Machine-learning estimates, not calculations

{"compound": "beta-Ga2O3", "space_group": "C2/m", "system": "Ti on Ga's site next to interstitial Fe", "method": "surrogate HSE06 hybrid DFT", "remark": "shallow levels aren't counted", "transition level above valence band (+1/0) [eV]": 3.86}
{"compound": "wurtzite GaN", "space_group": "P63mc", "system": "Ge on Ga's site next to Hf on Ga's site", "method": "estimated HSE06 hybrid DFT", "remark": "shallow levels aren't counted", "transition level above valence band (+2/0) [eV]": 3.19}
{"compound": "β-Si3N4", "space_group": "P63/m", "system": "Sn on Si's site next to a vacancy of N", "method": "surrogate HSE06 hybrid DFT", "remark": "shallow levels aren't counted", "transition level above valence band (-1/-3) [eV]": 4.58}
{"compound": "3C-carborundum", "system": "Se_Si–Al_Si complex", "method": "ML-HSE06 hybrid DFT", "remark": "shallow levels aren't counted", "transition level above valence band (+1/0) [eV]": 2.12}